amorphous Ca–Zr–Ti (60 at.% Ca, 29 at.% Zr and 11 at.% Ti) by ML-r²SCAN (remark: a learned potential made the glass) -> density 2.65 g/cm³
amorphous Sn–S (11 at.% Sn and 89 at.% S) by ML-r²SCAN+rVV10 (remark: a learned potential made the glass) -> density 2.55 g/cm³
amorphous Sr–Sb–Se (10 at.% Sr, 16 at.% Sb and 74 at.% Se) by ML-r²SCAN+rVV10 (remark: a learned potential made the glass) -> density 4.78 g/cm³
amorphous lanthanum titanium aluminum oxide (Ti/(La+Ti+Al) = 0.34, Al/(La+Ti+Al) = 0.14) by ML-r²SCAN+rVV10 (remark: a learned potential made the glass) -> density 5.24 g/cm³
amorphous zinc zirconium tungsten silicon oxide (Zr/(Zn+Zr+W+Si) = 0.23, W/(Zn+Zr+W+Si) = 0.11, Si/(Zn+Zr+W+Si) = 0.04) by ML-r²SCAN+rVV10 (remark: a learned potential made the glass) -> density 5.72 g/cm³
amorphous Y–Te–Se (18 at.% Y, 17 at.% Te and 65 at.% Se) by ML-r²SCAN+rVV10 (remark: a learned potential made the glass) -> density 4.96 g/cm³
amorphous In–Se (9 at.% In and 91 at.% Se) by ML-r²SCAN+rVV10 (remark: a learned potential made the glass) -> density 4.50 g/cm³
amorphous titanium zirconium potassium oxide (Zr/(Ti+Zr+K) = 0.15, K/(Ti+Zr+K) = 0.1) by ML-r²SCAN+rVV10 (remark: a learned potential made the glass) -> density 4.09 g/cm³
amorphous Al83Sr13B4 oxide by ML-r²SCAN+rVV10 (remark: a learned potential made the glass) -> density 3.26 g/cm³
amorphous Co76Nb24 by ML-r²SCAN (remark: a learned potential made the glass) -> density 8.91 g/cm³
amorphous Cu95Si5 oxide by ML-r²SCAN+rVV10 (remark: a learned potential made the glass) -> density 5.47 g/cm³
amorphous As–Te–Se (52 at.% As, 36 at.% Te and 12 at.% Se) by ML-r²SCAN+rVV10 (remark: a learned potential made the glass) -> density 5.13 g/cm³
amorphous Ge–Te–Se (10 at.% Ge, 68 at.% Te and 22 at.% Se) by ML-r²SCAN+rVV10 (remark: a learned potential made the glass) -> density 5.31 g/cm³
amorphous SiBYGeON (28.1 at.% Si, 6.2 at.% B, 2.3 at.% Y, 1.9 at.% Ge, 38.7 at.% O and 22.7 at.% N) by ML-r²SCAN+rVV10 (remark: a learned potential made the glass) -> density 2.77 g/cm³
amorphous titanium silicon zirconium oxide (Ti₀.₅₉Si₀.₂₆Zr₀.₁₅O₂) by ML-r²SCAN+rVV10 (remark: a learned potential made the glass) -> density 3.66 g/cm³
amorphous BSiON (28.5 at.% B, 12.8 at.% Si, 39.3 at.% O and 19.4 at.% N) by ML-r²SCAN+rVV10 (remark: a learned potential made the glass) -> density 2.09 g/cm³
amorphous hafnium yttrium titanium lead oxide (Y/(Hf+Y+Ti+Pb) = 0.3, Ti/(Hf+Y+Ti+Pb) = 0.21, Pb/(Hf+Y+Ti+Pb) = 0.03) by ML-r²SCAN+rVV10 (remark: a learned potential made the glass) -> density 7.15 g/cm³
amorphous yttrium silicon oxide (Si/(Y+Si) = 0.42) by ML-r²SCAN+rVV10 (remark: a learned potential made the glass) -> density 4.17 g/cm³
amorphous lanthanum silicon oxide (Si/(La+Si) = 0.23) by ML-r²SCAN+rVV10 (remark: a learned potential made the glass) -> density 5.65 g/cm³
amorphous aluminum sodium oxide (Na/(Al+Na) = 0.24) by ML-r²SCAN+rVV10 (remark: a learned potential made the glass) -> density 2.79 g/cm³
amorphous ZrHfSiAlON (28.7 at.% Zr, 3.7 at.% Hf, 2.2 at.% Si, 2.2 at.% Al, 44.9 at.% O and 18.3 at.% N) by ML-r²SCAN+rVV10 (remark: a learned potential made the glass) -> density 5.77 g/cm³
amorphous SiBZrON (26.4 at.% Si, 11.4 at.% B, 2.8 at.% Zr, 26.7 at.% O and 32.6 at.% N) by ML-r²SCAN+rVV10 (remark: a learned potential made the glass) -> density 2.79 g/cm³
amorphous silicon tellurium oxide (Si₀.₇Te₀.₃O₂) by ML-r²SCAN+rVV10 (remark: a learned potential made the glass) -> density 3.37 g/cm³
amorphous Ni–Sb–Se (15 at.% Ni, 3 at.% Sb and 82 at.% Se) by ML-r²SCAN+rVV10 (remark: a learned potential made the glass) -> density 4.50 g/cm³
amorphous Ge–Sb–Te (27 at.% Ge, 24 at.% Sb and 49 at.% Te) by ML-r²SCAN+rVV10 (remark: a learned potential made the glass) -> density 5.71 g/cm³
amorphous Al–Ge–Se (8 at.% Al, 35 at.% Ge and 57 at.% Se) by ML-r²SCAN+rVV10 (remark: a learned potential made the glass) -> density 4.46 g/cm³
amorphous Fe34B15P41Y10 by ML-r²SCAN (remark: a learned potential made the glass) -> density 5.17 g/cm³
amorphous Sn–Ge–Te–Se (5 at.% Sn, 29 at.% Ge, 7 at.% Te and 59 at.% Se) by ML-r²SCAN+rVV10 (remark: a learned potential made the glass) -> density 4.46 g/cm³
amorphous Hf61Cu22Nb17 oxide by ML-r²SCAN+rVV10 (remark: a learned potential made the glass) -> density 8.03 g/cm³
amorphous Ti–Mg–Ta (58 at.% Ti, 29 at.% Mg and 13 at.% Ta) by ML-r²SCAN (remark: a learned potential made the glass) -> density 5.13 g/cm³
amorphous Fe–Co–Hf–P (72 at.% Fe, 4 at.% Co, 4 at.% Hf and 20 at.% P) by ML-r²SCAN (remark: a learned potential made the glass) -> density 7.64 g/cm³
amorphous zirconium silicon hafnium titanium oxide (Zr₀.₆₉Si₀.₁₂Hf₀.₁₁Ti₀.₀₈O₂) by ML-r²SCAN+rVV10 (remark: a learned potential made the glass) -> density 5.47 g/cm³